These calculated values have been blurred a little, so none is exact

{"compound": "HfZrO4", "space_group": "Pc", "system": "complex of carbon on the oxygen site and a nitrogen atom occupying an oxygen site, an ordered alloy", "method": "approximate HSE06", "remark": "a level of C_O–N_O may be missing", "pair binding energy at total charge -3 [eV]": -0.71}
{"compound": "α-Al2O3", "space_group": "R-3c", "system": "first-neighbour pair formed by an interstitial O atom and the F_O substitutional defect", "method": "approximate HSE06", "remark": "F_O–O_i(-1) has rearranged away from the named sites", "pair binding energy (F_O(+1) + O_i(-2) → F_O–O_i(-1)) [eV]": 3.66}
{"compound": "silicon", "system": "S_Si substitutional defect and N at an interstitial site on neighbouring sites", "method": "approximate HSE06", "binding energy (positive if they attract) (S_Si(+1) + N_i(0) → S_Si–N_i(+1)) [eV]": 1.84}
{"compound": "HfO2", "space_group": "Pca21", "system": "complex of a magnesium atom occupying a hafnium site and a Ta_Hf substitution", "method": "approximate HSE06", "remark": "some electrons of Mg_Hf–Ta_Hf(-7) may be the host's own; Mg_Hf–Ta_Hf(-7) may not be converged; some electrons of Ta_Hf(-5) may be the host's own; Ta_Hf(-5) may not be converged", "association energy for Mg_Hf(-2) + Ta_Hf(-5) → Mg_Hf–Ta_Hf(-7) [eV]": -1.41}